Approximate values: calculated results with some random noise added.

Result for V_Si-mediated P_Si diffusion in C54 TiSi2, approximate r²SCAN level, upper-bound migration barrier for 3D percolation: 1.35 eV.
With exchange and correlation described by approximate r²SCAN, the upper-bound migration barrier for 3D percolation for V_Y-mediated Mg_Y diffusion in rhombohedral YOF (-4 charge state) (remark: 1 of the search's elastic bands or relaxations gave no result, which could hide a lower path; The guest and the vacancy have formal charges of one sign, so they may repel, and be kept together only by the definition) is 3.4 eV.
Our approximate r²SCAN estimate of the upper-bound migration barrier for 3D percolation for B_i diffusion in rutile GeO2 (+3 charge state) is 2.80 eV.
For a system consisting of S_i diffusion in β-Ga2O3 (+2 charge state), the approximate r²SCAN upper-bound migration barrier for 3D percolation is 2.37 eV.
The short answer is that the approximate r²SCAN upper limit of the migration energy within the (2 0 1) plane for V_O-mediated F_O diffusion in β-Ga2O3 (+1 charge state) is 3.85 eV.
For V_O-mediated Cl_O diffusion in α-quartz GeO2 (+3 charge state) (remark: The guest and the vacancy have formal charges of one sign, so they may repel, and be kept together only by the definition), we find the approximate r²SCAN upper-bound migration barrier for 3D percolation to be about 3.05 eV.
